Surrogate-model predictions

ML-predicted r2SCAN+rVV10 predicts that the LiPb(10-11)/CdAs₂O₆(10-10) interface (remark: this method failed a lab check: work of separation) has a work of separation of 2.24 J/m^2.